Formula & Space group & System & Method & Remark & Result \\
\hline
Pb$_2$Pd$_3$O$_8$ & C2/m & O vacancy, at the chemical potential limit most favorable to the defect & ML-r2SCAN+rVV10 with HSE06 band edges & further charges may be stable & formation energy for E$_F$ in the middle of the band gap 1.14 eV \\
amorphous SiYO$_x$N$_y$ (Si:Y = 84:16, O:N = 60:40) & - & - & ML-hybrid DFT (HSE06) & a learned potential made the glass & predicted E$_g$ (with band tails) 4.47 eV \\
Si covered by a-Al$_{0.5}$Mg$_{0.5}$O$_{1.07}$Sm$_{0.46}$ & - & - & ML-r2SCAN with hybrid band edges & a learned potential made the glass; this method failed a lab check; 4f levels left out & conduction-edge offset (barrier for electrons) 1.47 eV \\
SiZr2Se6 & C2/m & - & ML-hybrid DFT (HSE06) & - & predicted band gap E$_g$ 0.73 eV \\